Estimates, from a fitted model

For each compound: ML-estimated Debye temperature Θ_D [K]; ML-estimated Young's modulus [GPa]; ML-estimated thermal conductivity [W/(m K)]; ML-estimated volume per atom [Å³ per atom]
RbYMo2O8 (space group C2/c): 310 68 2.8 14.76
Fe3Ti2Si5: 630 287 5.1 12.67
N2K2Ge: 340 62 3.7 17.90
AsO: 220 27.1 3.7 17.43
HfTa0.04Nb0.96Ti: 190 76 15 19.39
Rh0.372Ir0.558Ce2 (space group Pa-3): 150 47.8 1.0 26.9
VHfZr: 190 79 14 20.0
CaZnSb: 250 66 2.2 25.6
RhSbAs: 370 191 11 19.31
Al7Eu8 (space group P2_13): 230 58 1.9 28.6
Cr3Nb7B8: 720 474 27 11.11
Rh5Au2: 340 243 78 14.68
W6Mo6C: 400 357 59 14.89
YbP2 (space group Cmcm): 320 117 4.5 19.15
Ni2Y2O5: 460 187 4.1 11.63
WErB4: 640 442 13 10.49
NbMoClMnZr: 280 144 5.4 17.50
Pt8VY2Ba2: 220 147 8 19.53
SbAs3Cr4Br6: 200 45.1 1.5 23.8
Nb4.87Ni8.13: 390 220 28 13.38
Y7O3: 340 115 3.7 21.1
MgPd2Zr: 230 86 17 17.16
Sn0.84In0.16Te (space group Fm-3m): 190 56 2.3 31.6
TaHGe: 390 219 19 12.22
Nb2Rb: 170 38.2 15 28.6
Tb4CuNi: 180 52 1.9 24.4
Pt2BaP2: 250 110 14 20.2
YB3: 740 279 36 11.28
CaCd2S: 250 67 11 23.3
RbSrF3: 290 55 2.4 20.1
PdCuTiTaZr: 250 133 14 16.79
RbAu0.2F0.8C2N2 (space group C2/c): 170 15.4 1.2 19.24